LaRuPN in Fmmm, (133) surface | ML-r2SCAN | work function Φ 3.35 eV
trigonal BiPt$_{2}$Se$_{3}$(10-10) surface in P-3m1 | ML-r2SCAN+rVV10 | work function Φ 4.90 eV
hexagonal Ti$_{5}$Pb$_{3}$(10-12) surface in P6$_{3}$/mcm | ML-PBEsol | work function Φ 4.18 eV
hexagonal La$_{7}$Te$_{4}$OsRh$_{2}$(21-30) surface in P-6 | ML-PBEsol | work function Φ 3.14 eV
tetragonal Nb$_{14}$In$_{7}$CuRu$_{2}$(102) surface in I4/mmm | ML-r2SCAN+rVV10 | work function Φ 4.18 eV
V3In2 in R-3m, (01-15) surface | ML-r2SCAN | work function Φ 4.27 eV
tetragonal Ti$_{3}$Te$_{4}$S$_{2}$(310) surface in I4/m | ML-r2SCAN+D4 | work function Φ 5.18 eV
tetragonal Y$_{2}$ZrGa$_{9}$(113) surface in P4/mmm | ML-r2SCAN | work function Φ 3.98 eV
TiMn6In in P4/mmm, (101) surface | ML-r2SCAN | work function Φ 3.85 eV
Zr5Bi in C2/m, (001) surface | ML-r2SCAN | work function Φ 3.74 eV
hexagonal Zr$_{4}$TaN$_{5}$(10-10) surface in P6$_{3}$/mmc | ML-r2SCAN | work function Φ 3.19 eV
tetragonal PtBe(110) surface in P4/mmm | ML-r2SCAN | work function Φ 5.13 eV